Crystal  Space group  Case  Functional  Remark  Transition level ε(−/0) measured from the VBM [eV]
Te3N4  P6_3/m  N(i) center  ML-HSE06  further charges may be stable  0.96